Surrogate-model predictions

cubic Y2O3 (Ia-3), C on O's site next to interstitial vanadium (V, which isn't a vacancy) / estimated HSE06 / binding energy of the complex (isolated defects minus complex) for (C_O–vanadiumᵢ)⁺¹ from C_O⁻¹ + vanadiumᵢ⁺² 2.5 eV
wurtzite GaN (P63mc), S_N-Te_N complex / ML-estimated HSE06 / charge-conserving binding energy for S_N(+1) + Te_N(+1) → S_N–Te_N(+2) -0.39 eV
Al2O3, interstitial Ni atoms in the +3 charge state, corundum / estimated r2SCAN / migration enthalpy 3.4 eV
monoclinic ZrO2, nearest-neighbour pair of one O atom in an interstitial position and Sc on the Zr sublattice / ML-HSE06 / binding energy (positive if they attract) (Fermi level at the host's own trapped hole's level) 0.25 eV
LiTaO3, H_int with charge -1, rhombohedral / surrogate r2SCAN / kinetic barrier to long-range diffusion 0.81 eV
wurtzite ZnO (P63mc), nearest-neighbor pair of interstitial Cu and Si at an O site / ML-predicted HSE06 (remark: shallow levels aren't counted) / transition level above valence band (+2/+1) 1.15 eV
YOF (R-3m), W(i), q = +2, rhombohedral / ML-estimated r2SCAN / hopping barrier for long-range diffusion 1.91 eV
4H-SiC, Cl_C-Re_Si complex / ML-estimated HSE06 (remark: shallow levels aren't counted) / 0/-1 ionization level above the VBM 2.96 eV
rhombohedral LaAlO3 (R-3c), Zn_La-Ni_i complex / surrogate HSE06 (remark: shallow levels aren't counted) / transition level above valence band (-2/-3) 5.06 eV
monoclinic HfO2 (P21/c), Sr on the Hf sublattice paired with Si substituting for O at nearest-neighbour distance / surrogate HSE06 / binding energy (positive if they attract) (Si_O(0) + Sr_Hf(-2) → Si_O–Sr_Hf(-2)) 0.75 eV
crystalline InGaZnO4, with Ga and Zn ordered in rows, Ca occupying one Ga site with the Mn_Ga substitutional defect as its nearest neighbour / surrogate HSE06 / binding energy (positive if they attract) (Fermi level at the conduction band's bottom) 0.08 eV
hexagonal La2O3, Ge substituting for La directly beside one Fe atom in an interstitial position / surrogate HSE06 (remark: shallow levels aren't counted) / depth of the -1/-3 level below the CBM 0.9 eV